Surrogate-model predictions

At the estimated r2SCAN+rVV10 level, P-3m1 Ta2C(01-11) on Pm-3m ErMg(110) shows a work of separation of 2.8 J/m².